Neural-network predictions for possibly hypothetical materials:

ML-r2SCAN, quasi-harmonic to first order gives ordered Hf₁.₅Ti₀.₅O₃ (#62) a mean linear thermal expansion at 300 K by r2SCAN of 6 10⁻⁶/K.
ML-r2SCAN, quasi-harmonic to first order predicts that Ge₄Sc₆SiTe (#63) has a mean linear thermal expansion at 300 K by r2SCAN of 13 10⁻⁶/K.
ML-r2SCAN, quasi-harmonic to first order gives TiNbSnB (titanium niobium tin boride) (#187) a mean linear thermal expansion at 300 K by r2SCAN of 8 10⁻⁶/K.
ML-r2SCAN+rVV10 gives SrLaSe₂ (strontium lanthanum selenide) (#123) a mean linear thermal expansion at 300 K of 12 ppm/K.